formula	space group	functional	estimated band gap [eV]
CuNb2O6	P-1	ML-DFT-HSE06	3.77
CaPb2BiAuS5	Cm	ML-DD-r2SCANH with spin-orbit coupling	1.27
TiNb2UO10	P21/m	ML-DFT-HSE06	3.61
CaYAgSe2S	P21	ML-GW (G0W0 from r2SCAN)	2.55
Ca3MoO6	R-3	ML-G0W0 with spin-orbit coupling	4.60
ordered RbMg0.5Cd0.5ZrF5	I4/mmm	ML-DFT-HSE06	1.20
Sr3PdSi2	P21/c	ML-DFT-HSE06	0.00
MgGa4GeP6	P1	ML-DFT-HSE06	2.11
RbBaSr3Bi2Sb	R-3	ML-G0W0 with spin-orbit coupling	1.56
In3SnSe6	P21/m	ML-DFT-HSE06	0.00
MnHfW3O12	R-3	ML-DFT-HSE06	4.38
SrSc4S6	Cmcm	ML-DFT-HSE06	0.00